MoIr on BeTe(110) was studied in ML-r2SCAN meta-GGA, where its interfacial energy equals 1.53 J/m². A gallium-on-oxygen substitution in Li₃SbO₄ (P2/c) was studied in ML-HSE06 hybrid DFT (remark: further charges may be stable), where its trap level E_t − E_v (0/-1) equals 3.85 eV. ZnGa₂O₄(001) (spinel type) covered by Re(0001) was studied in ML-r²SCAN+rVV10 with HSE06 band edges, where its n-type Schottky barrier equals 0.96 eV. amorphous As₁₃S₈₇ was studied in ML-r²SCAN+D3 (remark: a learned potential made the glass), where its predicted electronic band gap ignoring tail states equals 2.34 eV.